Values estimated by a neural network for real and hypothetical materials (not simulated directly)

We ran ML-r²SCAN+rVV10 on BaCO3(101) on a MgF2(110) substrate (remark: this method failed a lab check) and found that its work of separation is 0.69 J m-2.
When orthorhombic MgPt2Ge(1 0 1) surface (Pnma) is calculated with ML-RPBE, the RPBE adsorption energy of OOH is 2.76 eV.
When HfO2 with a La3Nb overlayer, interfacial oxygen 4.5 nm⁻² is calculated with ML-r2SCAN (remark: a learned potential made the glass; this method failed a lab check), the Φm,eff is 3.28 eV.
When Y0.8Al0.2O1.5/WS2 monolayer is calculated with ML-r²SCAN with hybrid band edges (remark: a learned potential made the glass; this method failed a lab check), the conduction band offset of Y0.8Al0.2O1.5 with respect to WS2 is 3.11 eV.
When non-crystalline Te0.47Ga0.31Ge0.22 is calculated with an ML model of a learned potential, the specific mass is 5.12 g/cc.
When orthorhombic ordered Zr2.25Ti0.75MnN(1 1 0) surface (Cmcm) is calculated with ML-r2SCAN, the work function φ is 3.49 eV.
When Si and Fe on each other's sites in Fe7Si (Fmmm) (charge: 0) is calculated with ML-r2SCAN, the E_f (close antisite pair) is 0.11 eV.
We ran ML-r2SCAN on the (102) surface of Be2GeSiN4 (I-42m) (from the bulk band edges) and found that its ionization potential is 6.79 eV.